rhombohedral Y₃HfRh₈ [#160], Hf and Y on each other's sites, charge: 0; ML-r²SCAN; energy to exchange two nearby atoms 0.00 eV
monoclinic LiGeSe₂ [#14], Li and Ge on each other's sites, charge: 0; ML-r²SCAN; energy to exchange two nearby atoms 1.17 eV
TlTaO4 [P2/c], Tl and Ta on each other's sites, charge: 0; ML-r²SCAN; energy to exchange two nearby atoms 1.89 eV
rhombohedral Zr₃Ag₄ [#148], Ag and Zr on each other's sites, charge: 0; ML-r²SCAN; energy to exchange two nearby atoms 1.03 eV
pyrochlore Y₂Mn₂O₇, Mn and Y on each other's sites, charge: 0; ML-r²SCAN; energy to exchange two nearby atoms 4.17 eV
tetragonal LiLaC [#123], La and C on each other's sites, charge: 0; ML-r²SCAN; energy to exchange two nearby atoms 5.65 eV
TiRuPt [Amm2], Ti and Pt on each other's sites, charge: 0; ML-r²SCAN; energy to exchange two nearby atoms 0.93 eV
orthorhombic copper zinc silicon sulfide [#31], Cu and Zn on each other's sites, charge: 0; ML-r²SCAN; energy to exchange two nearby atoms 0.24 eV
monoclinic CaCrP₄O₁₂ [#15], Cr and Ca on each other's sites, charge: 0; ML-r²SCAN; energy to exchange two nearby atoms 1.68 eV
monoclinic La₃YS₄ [#12], Y and S on each other's sites, charge: 0; ML-r2SCAN+rVV10; energy to exchange two nearby atoms 7.73 eV
cubic Pr₅Mo₂O₁₂ [#219], Mo and Pr on each other's sites, charge: 0; ML-r2SCAN+U; energy to exchange two nearby atoms 2.24 eV
CaS [Pm-3m], S and Ca on each other's sites, charge: 0; ML-r²SCAN; energy to exchange two nearby atoms 4.26 eV